| Formula | Method | Remark | Estimated band gap energy by the Tauc method [eV] |
|---|---|---|---|
| amorphous Ge4Sb82Se14 | ML-r2SCAN with HSE06's shift | a learned potential made the glass; this method failed a lab check | 0.27 |